Formula & Symmetry & Case & Method & Result \\
\hline
Ba4Mn3ZrO12 & R-3m & absolute temperature 300 K & ML-r²SCAN+U & isotopically pure lattice thermal conductivity 5.5 W/m·K \\
MnV6O16 & P1 & temperature: 300 & ML-r2SCAN & κ_L (avg., isotopically pure, 300 K, r2SCAN-BTE) 2.29 W/m·K \\
LiAgZn2As2S6 & I222 & temperature: 300 & ML-r2SCAN & κ_L (avg., isotopically pure, 300 K, r2SCAN-BTE) 1.04 W/m·K \\
TlEuW2O8 & P4/nnc & at 300 K & ML-r2SCAN & isotopically pure lattice thermal conductivity 1.23 W/m·K \\
Sc2S3 & Immm & temperature: 300 & ML-r2SCAN & κ_L (avg., isotopically pure, 300 K, r2SCAN-BTE) 10.7 W/m·K \\
Y4N2O3 & Pnnm & temperature: 300 & ML-r2SCAN & κ_L (avg., isotopically pure, 300 K, r2SCAN-BTE) 11.0 W/m·K \\
PbRuO4 & I-4 & absolute temperature 300 K & ML-r2SCAN & isotopically pure lattice thermal conductivity 1.30 W/m·K \\
BGeTe & R-3m & - & ML-r²SCAN+rVV10 & κ_L (avg., isotopically pure, 300 K, r2SCAN-BTE) 52 W/m·K \\
CdZnS2 & Pna21 & temperature: 300 & ML-r²SCAN+rVV10 & κ_L (avg., isotopically pure, 300 K, r2SCAN-BTE) 9.1 W/m·K \\
TiAs2S6 & Fdd2 & absolute temperature 300 K & ML-r2SCAN & isotopically pure lattice thermal conductivity 1.12 W/m·K \\
LaNiAsO6 & P6_322 & temperature: 300 & ML-r2SCAN & κ_L (avg., isotopically pure, 300 K, r2SCAN-BTE) 14.2 W/m·K \\
Be4ZrN4 & I422 & at 300 K & ML-r2SCAN & isotopically pure lattice thermal conductivity 13.5 W/m·K \\
Al3O3(PO4) & R3m & absolute temperature 300 K & ML-r2SCAN & isotopically pure lattice thermal conductivity 14.5 W/m·K \\
RbGaSe3 & Cc & absolute temperature 300 K & ML-r²SCAN+rVV10 & isotopically pure lattice thermal conductivity 0.48 W/m·K \\
ordered Mg0.2Zn0.8S & P3m1 & temperature: 300 & ML-r2SCAN & κ_L (avg., isotopically pure, 300 K, r2SCAN-BTE) 20.7 W/m·K \\
Bi6ZnO4(AsO4)4 & P1 & absolute temperature 300 K & ML-r2SCAN & isotopically pure lattice thermal conductivity 1.09 W/m·K \\